Machine-learning estimates, not calculations

α-Co₂Si(001)/tetragonal pentamolybdenum trisilicide (110) junction | surrogate r²SCAN+rVV10 | work per unit area to separate the interface into two free surfaces 4.24 J m⁻²
cubic potassium bromide (110)/mullite-type Bi₂Al₄O₉(010) junction | surrogate r²SCAN+rVV10 | work per unit area to separate the interface into two free surfaces 0.31 J m⁻²
P-3m1 MgBe2N2(0001) on Fm-3m KCl(110) | surrogate r²SCAN+rVV10 | work per unit area to separate the interface into two free surfaces 0.29 J m⁻²
cubic MgPd(110)/cubic gallium arsenide (110) junction | surrogate r²SCAN+rVV10 (remark: this method failed a lab check: work of separation) | work per unit area to separate the interface into two free surfaces 1.59 J m⁻²
tetragonal rubidium azide (112)/tetragonal strontium disulfide (112) junction | surrogate r²SCAN+rVV10 | work per unit area to separate the interface into two free surfaces 0.9 J m⁻²
rhombohedral nickel subsulfide (101̄1)/C15 PrPt₂(110) junction | surrogate r²SCAN+rVV10 | work per unit area to separate the interface into two free surfaces 2.14 J m⁻²
P63/mmc MoS2(0001) on Pmc21 AlInN2(010) [wurtzite (10-10)] | surrogate r²SCAN+rVV10 | work per unit area to separate the interface into two free surfaces 0.65 J m⁻²
zinc(0001) deposited on tantalum monoboride (101) | surrogate r²SCAN+rVV10 (remark: this method has passed no lab check, and failed one on pairs that react) | reversible work per unit area to separate the interface into two free surfaces 2.67 J m⁻²
I4/mcm W5Si3(100) on Fmmm Cs2P3(001) | surrogate r²SCAN+rVV10 (remark: this method failed a lab check: work of separation) | work per unit area to separate the interface into two free surfaces 0.81 J m⁻²
I41/amd Mo2N(001) on I4/mcm W2B(211) | surrogate r²SCAN+rVV10 | work per unit area to separate the interface into two free surfaces 4.15 J m⁻²
cubic Laves phase NdMg₂(100)/cubic ruthenium aluminide (110) junction | surrogate r²SCAN+rVV10 | work per unit area to separate the interface into two free surfaces 3 J m⁻²
tantalum nitride (112̄0) [P6̄2m]/tetragonal tantalum tetratelluride (100) junction | surrogate r²SCAN+rVV10 | work per unit area to separate the interface into two free surfaces 0.44 J m⁻²
orthorhombic palladium monosilicide (101)/orthorhombic Pt₂Ge₃(001) junction | surrogate r²SCAN+rVV10 | work per unit area to separate the interface into two free surfaces 2.23 J m⁻²
strontium(001) deposited on tantalum hemicarbide (0001) | surrogate r²SCAN+rVV10 (remark: this method has passed no lab check, and failed one on pairs that react) | reversible work per unit area to separate the interface into two free surfaces 1.87 J m⁻²
cubic zirconium dodecaboride (100)/monoclinic AlGa₃N₄(010) [wurtzite (11-20)] junction | surrogate r²SCAN+rVV10 (remark: this method failed a lab check: work of separation) | work per unit area to separate the interface into two free surfaces 3.29 J m⁻²
cubic cesium hydride (110)/cubic copper(I) bromide (110) junction | surrogate r²SCAN+rVV10 | work per unit area to separate the interface into two free surfaces 0.36 J m⁻²
potassium(110) deposited on rhenium diboride (101̄0) | surrogate r²SCAN+rVV10 (remark: this method has passed no lab check, and failed one on pairs that react) | reversible work per unit area to separate the interface into two free surfaces 1.58 J m⁻²
Im-3m Ir3Ge7(110) on P4/mmm FePt(101) | surrogate r²SCAN+rVV10 | work per unit area to separate the interface into two free surfaces 2.76 J m⁻²
Fm-3m Ac(100) on Pbcn FeAl3Si2(001) | surrogate r²SCAN+rVV10 | work per unit area to separate the interface into two free surfaces 2.42 J m⁻²
hexagonal tantalum disilicide (0001)/cubic LaZn(110) junction | surrogate r²SCAN+rVV10 | work per unit area to separate the interface into two free surfaces 2.82 J m⁻²
tetragonal Hf₃Si₂(100)/cubic MgAu(110) junction | surrogate r²SCAN+rVV10 | work per unit area to separate the interface into two free surfaces 2.4 J m⁻²
hexagonal molybdenum mononitride (101̄0)/body-centered cubic tungsten(110) junction | surrogate r²SCAN+rVV10 | work per unit area to separate the interface into two free surfaces 4.88 J m⁻²
anti-ThCr2Si2-type Gd₂BiO₂(101)/tetragonal tellurium dioxide (100) junction | surrogate r²SCAN+rVV10 (remark: this method failed a lab check: work of separation) | work per unit area to separate the interface into two free surfaces 1.25 J m⁻²
I4/mmm Pt2Si(100) on Cmcm TiSi2(001) | surrogate r²SCAN+rVV10 | work per unit area to separate the interface into two free surfaces 2.88 J m⁻²